{"formula": "Lu3Fe/a-HfSiO4, interfacial oxygen 4.5 nm⁻²", "xc": "ML-DFT-r2SCAN", "remark": "a learned potential made the glass", "work of adhesion W_ad for rigid separation [J/m^2]": 2.83}
{"formula": "K17Mg9CdOF35", "sg": "I4mm, no. 107", "xc": "ML-r2SCAN+rVV10", "estimated electronic band gap [eV]": 3.53}
{"formula": "EuThSe2", "sg": "I-4, no. 82", "xc": "ML-DFT-PBEsol", "electron-phonon resistivity at 300 K [μΩ·cm]": 53}
{"formula": "glassy Sb33Sc28Te15Ge12Se12", "xc": "ML-r2SCAN+D3", "remark": "a learned potential made the glass", "formation energy per atom (ΔE_f) [eV per atom]": -0.68}
{"formula": "Ca5Al2P6", "sg": "Pbam", "case": "C on P's site", "xc": "ML-DFT-HSE06", "remark": "further charges may be stable", "acceptor ionization energy (0/−) [eV]": 0.49}
{"formula": "amorphous SiO2/HfO2 with a mixed-oxide dipole layer (75% B, 25% Al)", "xc": "ML-DFT-r2SCAN", "remark": "a learned potential made the glass; this method failed a lab check; the HfO2 is largely crystalline", "V_t shift [V]": -0.107}
{"formula": "KTaO3/KTa0.5Sb0.5O3 on PbHfO3(001)", "xc": "an ML model of a dielectric-dependent hybrid+SOC", "remark": "this method failed a lab check", "CBM of the second layer relative to the first layer [eV]": 0.51}
{"formula": "amorphous Si71La22Zr7 oxynitride with 34% N", "xc": "ML-r2SCAN+rVV10", "remark": "a learned potential made the glass", "volumetric mass density [g/cm3]": 3.89}
{"formula": "EuNiGa2", "sg": "Cmcm, no. 63", "xc": "ML-DFT-r2SCAN", "B_0 [GPa]": 70}
{"formula": "Rb3GaBr6", "sg": "P-1", "xc": "ML-DFT-HSE06", "estimated electronic band gap [eV]": 4.35}
{"formula": "melt-quenched amorphous Ti73P15B7Co5", "xc": "ML-DFT-r2SCAN", "remark": "a learned potential made the glass; the modulus is about 15% above a fully relaxed glass's", "E [GPa]": 134}
{"formula": "BaYCr2O8", "sg": "C2, no. 5", "case": "(120)-oriented surface", "xc": "ML-DFT-r2SCAN", "surface energy γ [J/m^2]": 0.43}